# Values estimated by a neural network for known or invented materials (not first-principles results)

Q: What does ML-r2SCAN meta-GGA give for TaVIr₂ (#123)?
A: The Ranganathan–Ostoja-Starzewski anisotropy index is 0.44.

Q: What does ML-r2SCAN meta-GGA give for TiCu2Au2 (C2/m)?
A: The Ranganathan–Ostoja-Starzewski anisotropy index is 1.89.

Q: What does ML-r2SCAN meta-GGA give for Ta2Ni3S8 (Pbam)?
A: The Ranganathan–Ostoja-Starzewski anisotropy index is 1.54.

Q: What does ML-r2SCAN meta-GGA give for Ba₂Au₅Pt₂ (#2)?
A: The Ranganathan–Ostoja-Starzewski anisotropy index is 1.18.

Q: What does ML-r2SCAN meta-GGA give for NiIr₁₄ (#136)?
A: The Ranganathan–Ostoja-Starzewski anisotropy index is 0.189.

Q: What does ML-r2SCAN meta-GGA give for HfNb₂U₆ (#191)?
A: The Ranganathan–Ostoja-Starzewski anisotropy index is 0.116.

Q: What does ML-r2SCAN meta-GGA give for La₃Y₂Ti₂Ga₆Fe₄Ni (#1)?
A: The Ranganathan–Ostoja-Starzewski anisotropy index is 0.98.

Q: What does ML-r2SCAN meta-GGA give for Ti₆TaRh₅ (#71)?
A: The Ranganathan–Ostoja-Starzewski anisotropy index is 0.29.

Task: estimate the ML-r2SCAN meta-GGA result for Y5Ga2Si (Cm).
Answer: Ranganathan–Ostoja-Starzewski anisotropy index 0.67

Task: estimate the ML-r2SCAN meta-GGA result for Ba₂PtGa₃ (#25).
Answer: Ranganathan–Ostoja-Starzewski anisotropy index 0.45

Q: What does ML-r2SCAN meta-GGA give for Ba₃Sr₂Ga₂ (#12)?
A: The Ranganathan–Ostoja-Starzewski anisotropy index is 1.12.

Q: What does ML-r2SCAN meta-GGA give for Ca₅MgNi₄ (#12)?
A: The Ranganathan–Ostoja-Starzewski anisotropy index is 1.39.

Q: What does ML-r2SCAN meta-GGA give for Mg₃Al₂S₆ (#146)?
A: The Ranganathan–Ostoja-Starzewski anisotropy index is 0.29.

Q: What does ML-r2SCAN meta-GGA give for La₂YRh₄Sb₃ (#115)?
A: The Ranganathan–Ostoja-Starzewski anisotropy index is 1.12.

Q: What does ML-r2SCAN meta-GGA give for Gd8Rh5C12 (C2/m)?
A: The Ranganathan–Ostoja-Starzewski anisotropy index is 0.99.

Task: estimate the ML-r2SCAN meta-GGA result for Hf₃Ga₂Pt₂As₄ (#6).
Answer: Ranganathan–Ostoja-Starzewski anisotropy index 0.43

Task: estimate the ML-r2SCAN+rVV10 result for La₃PdAs₄ (#64).
Answer: Ranganathan–Ostoja-Starzewski anisotropy index 0.52

Q: What does ML-r2SCAN meta-GGA give for SrRuRh2Ga4 (R-3m)?
A: The Ranganathan–Ostoja-Starzewski anisotropy index is 0.93.

Task: estimate the ML-r2SCAN meta-GGA result for Rb₂MoO₃(SO₃) (#62).
Answer: Ranganathan–Ostoja-Starzewski anisotropy index 0.77

Task: estimate the ML-r2SCAN+rVV10 result for Sr₆IrO₂ (#15).
Answer: Ranganathan–Ostoja-Starzewski anisotropy index 1.35

Task: estimate the ML-r2SCAN meta-GGA result for Hf₃Ti₆In₁₁Ga₆Rh₆ (#14).
Answer: Ranganathan–Ostoja-Starzewski anisotropy index 0.146

Task: estimate the ML-r2SCAN meta-GGA result for Zn₃Ni (#65).
Answer: Ranganathan–Ostoja-Starzewski anisotropy index 2.77

Q: What does ML-r2SCAN+U give for Ca₂Ta₂VO₈ (#15)?
A: The Ranganathan–Ostoja-Starzewski anisotropy index is 0.96.

Task: estimate the ML-r2SCAN meta-GGA result for Mn6SiP2 (Immm).
Answer: Ranganathan–Ostoja-Starzewski anisotropy index 0.31

Q: What does ML-r2SCAN+U give for WO(PO₄) (#19)?
A: The Ranganathan–Ostoja-Starzewski anisotropy index is 1.08.

Task: estimate the ML-r2SCAN meta-GGA result for Zr3RhAgAl2In2 (Amm2).
Answer: Ranganathan–Ostoja-Starzewski anisotropy index 0.56

Task: estimate the ML-r2SCAN meta-GGA result for Ca3Zn9AgPd3 (Cmmm).
Answer: Ranganathan–Ostoja-Starzewski anisotropy index 0.80

Task: estimate the ML-r2SCAN meta-GGA result for Ag₂MgInS₄ (#82).
Answer: Ranganathan–Ostoja-Starzewski anisotropy index 1.48

Task: estimate the ML-r2SCAN meta-GGA result for Y₃Bi₂As₃ (#225).
Answer: Ranganathan–Ostoja-Starzewski anisotropy index 1.12

Q: What does ML-r2SCAN meta-GGA give for Ni₉AlAg₂ (#123)?
A: The Ranganathan–Ostoja-Starzewski anisotropy index is 1.38.

Q: What does ML-r2SCAN meta-GGA give for WMg₃Al₂ (#123)?
A: The Ranganathan–Ostoja-Starzewski anisotropy index is 1.50.

Task: estimate the ML-r2SCAN meta-GGA result for La3Rh7Ga2 (R-3m).
Answer: Ranganathan–Ostoja-Starzewski anisotropy index 0.39